# Values estimated by a neural network for materials that may not exist

formula	symmetry	method	shear modulus [GPa]
Al₃HgIr₄NbPt₉Y₄	R3̄m, No. 166	ML-r²SCAN	77